A fitted model's guesses for possibly hypothetical materials (not first-principles results)

[ML-r2SCAN with HSE06 band edges] ordered GaAs₀.₂₅P₀.₇₅ (#215), zinc substitutional on gallium (ZnGa) (remark: further charges may be stable): transition level above valence band (0/-1) = 0.03 eV
[an ML model of the study of a defect (r2SCAN+rVV10, against HSE06's band edges)] Bi2Se3 (C2/m), interstitial K (remark: further charges may be stable): defect's formation energy in mid-gap, under the growth that favours it = 0.91 eV
[an ML model of a dielectric-dependent hybrid+SOC] CaHf₀.₅Ti₀.₅O₃/PbTiO₃ on LaAlO₃(001) (remark: this method failed a lab check): hole barrier from the first layer into the second = -1.52 eV
[ML-r2SCAN+rVV10] a-Se-As-Si (24 at.% As and 18 at.% Si, balance Se) (remark: a learned potential made the glass): Young's modulus = 13.6 GPa
[ML-r2SCAN] Ir host with O solute at T = 400 K: free energy of segregation to grain boundaries = -1.45 eV
[ML-r2SCAN] Nb₂Ru₃Sb (#164): shear modulus = 60 GPa
[ML-r2SCAN] LaSc2Zn4Ni3 (Pccm): shear modulus = 27.6 GPa
[ML-r2SCAN+rVV10] a-LaScHfON (18.1 at.% La, 11.4 at.% Sc, 9.8 at.% Hf, 54 at.% O and 6.7 at.% N) (remark: a learned potential made the glass): Young's modulus = 104 GPa
[ML-r2SCAN] Au3SbS3 (R3c): mean linear thermal expansion at 300 K = 11.8 ppm/K
[ML-HSE06 with spin-orbit coupling] ordered Cu₂Sn₀.₂₅Si₀.₇₅S₃ (#1): predicted band gap = 1.73 eV
[an ML model of a dielectric-dependent hybrid+SOC] β-AlGaO₃/β-Al₀.₂₅In₀.₂₅Ga₁.₅O₃ on β-Al₁.₅In₀.₂₅Ga₀.₂₅O₃(010) (remark: this method failed a lab check): electron barrier from the first layer into the second = -1.18 eV
[ML-r2SCAN] Ga₅AuSi(110) (#123): surface energy = 0.52 J/m²
[an ML model of a dielectric-dependent hybrid+SOC] Ba₀.₅Pb₀.₅Sn₀.₅Ti₀.₅O₃/PbHfO₃ on KNbO₃(001) (remark: this method failed a lab check): hole barrier from the first layer into the second = -0.32 eV
[ML-r2SCAN] W host with I solute at T = 600 K: free energy of segregation to grain boundaries = -2.36 eV
[ML-r2SCAN] Y3Cu4Al7 (C2/m): bulk modulus = 98 GPa
[ML-r2SCAN+rVV10] stack of two TaCoTe₄ monolayers (remark: this method failed a lab check): work of separation = 0.357 J/m²
[an ML model of a learned potential] amorphous Al43Sb32Ta25 oxide: density = 4.75 g/cm³
[ML-HSE06] cadmium gallium selenide (#146): electronic permittivity = 6.27
[ML-r2SCAN] amorphous magnesium zirconium lanthanum oxide (Zr/(Mg+Zr+La) = 0.3, La/(Mg+Zr+La) = 0.17) (remark: a learned potential made the glass): static dielectric constant = 18.2
[ML-r2SCAN] metaboric acid (#33) (remark: without LO-TO splitting): top optical phonon = 3162 cm⁻¹
[ML-r2SCAN+U] Ti15NbTe32 (P-4m2): shear modulus = 20.0 GPa
[ML-r2SCAN] amorphous zirconium hafnium niobium oxide (Hf/(Zr+Hf+Nb) = 0.15, Nb/(Zr+Hf+Nb) = 0.11) (remark: a learned potential made the glass): static dielectric constant = 23.5
[ML-r2SCAN] Tl₄Ni₂Ge₆S₁₅ (#12), temp. 300 K: isotopically pure lattice thermal conductivity = 0.48 W/(m K)
[ML-r2SCAN+rVV10] Cd(0001) with a Bi₄Se₃(0001) overlayer (remark: this method failed a lab check): work of separation = 0.55 J/m²